Within ML-DFT (r2SCAN), Nb4ZnSiC2 in P-6m2 is found to have a stiffness matrix element C12 of 119 GPa.
Li2BeMnO4 in C2221 was studied in ML-DFT (r2SCAN), where its stiffness matrix element C12 equals 72 GPa.
Within ML-DFT (r2SCAN), Mg2O2Se in I4/mmm is found to have a stiffness matrix element C12 of 83 GPa.
Within ML-DFT (r2SCAN), Ba2Sn3In in R-3m is found to have a stiffness matrix element C12 of 26 GPa.
Within ML-DFT (r2SCAN), ErTiGe in P4/nmm is found to have a stiffness matrix element C12 of 83 GPa.
Within ML-r2SCAN+rVV10, Ag4TiTe4 in I-42m is found to have a stiffness matrix element C12 of 37 GPa.
Within ML-r2SCAN+rVV10, C24H16Br4Cu2FeN8 in P-1 is found to have a stiffness matrix element C12 of 13 GPa.
ScZn2Ge in Cmcm was studied in ML-DFT (r2SCAN), where its stiffness matrix element C12 equals 55 GPa.